# Surrogate-model predictions for materials that may not exist (not first-principles results)

With ML-r²SCAN, we obtain for Dy2BiIrO8 (Cmmm) a shear modulus of 67 GPa.

With ML-r²SCAN, we obtain for Pb2(CN2)Cl2 (C2/m) a shear modulus of 13 GPa.

Calculations on triclinic V2Sc2SrO8 (P-1) with ML-r2SCAN+U yield a shear modulus of 41 GPa.

Calculations on rhombohedral Ni4ScK27Si32 (R3) with ML-r²SCAN yield a shear modulus of 11 GPa.

With ML-r²SCAN, we obtain for orthorhombic Zr2KSe2N (Immm) a shear modulus of 36 GPa.

With ML-GGA-PBEsol, we obtain for tetragonal CrTi4C5 (I4/m) a shear modulus of 201 GPa.

Calculations on RbNi4Ge4 (I4/m) with ML-r²SCAN yield a shear modulus of 42 GPa.

With ML-r²SCAN, we obtain for monoclinic Sn2BaO5 (C2/c) a shear modulus of 58 GPa.

With ML-r2SCAN+rVV10, we obtain for trigonal ZnCaSe2 (P3m1) a shear modulus of 18 GPa.

Calculations on tetragonal GaMg3La4 (P4/mmm) with ML-r²SCAN yield a shear modulus of 21 GPa.

Calculations on rhombohedral W6OI3Cl7 (R32) with ML-r2SCAN+rVV10 yield a shear modulus of 8 GPa.

Calculations on ScHf (Pmma) with ML-r²SCAN yield a shear modulus of 47 GPa.

With ML-r²SCAN, we obtain for NbN2B (P21) a shear modulus of 160 GPa.

With ML-r²SCAN, we obtain for orthorhombic Sn2AgGa2Na6P7 (Cmc2_1) a shear modulus of 24 GPa.

With ML-r²SCAN, we obtain for triclinic sulphur trioxide (SO3) (P-1) a shear modulus of 7 GPa.

Calculations on monoclinic Bi4Gd4SrO13 (C2/m) with ML-r²SCAN yield a shear modulus of 32 GPa.

Calculations on Ni4Zn3Si (P4/mmm) with ML-r²SCAN yield a shear modulus of 58 GPa.

Calculations on tetragonal Sn4InAg3Ba2 (P-4m2) with ML-r²SCAN yield a shear modulus of 21 GPa.

With ML-r²SCAN, we obtain for tetragonal Ni2PrB2C (I4/mmm) a shear modulus of 76 GPa.

Calculations on monoclinic YCa2SnTe4 (P2/m) with ML-r2SCAN+rVV10 yield a shear modulus of 25 GPa.

With ML-r²SCAN, we obtain for rhombohedral Au2W10Hg5Ta6Lu (R-3m) a shear modulus of 56 GPa.

Calculations on Y3InSe6 (R3) with ML-r²SCAN yield a shear modulus of 21 GPa.

With ML-r2SCAN+rVV10, we obtain for triclinic sodium disulfate (Na2S2O7) (P-1) a shear modulus of 18 GPa.

With ML-r²SCAN, we obtain for Sr4La2Mn9Ga6Ru3 (P2) a shear modulus of 33 GPa.